Approximate values from a learned model for real and hypothetical materials (not calculations).

With ML-r²SCAN+rVV10, we obtain for ZnO-In₂O₃-SiO₂-MgO glass (19 mol% In₂O₃, 14.3 mol% SiO₂ and 10.7 mol% MgO, balance ZnO) (remark: a learned potential made the glass) a ρ of 5.5 g cm⁻³.
Calculations on Al₀.₅₇B₀.₃₄La₀.₀₉O₀.₇₅N₀.₅ glass with ML-r²SCAN+rVV10 (remark: a learned potential made the glass) yield a ρ of 3.3 g cm⁻³.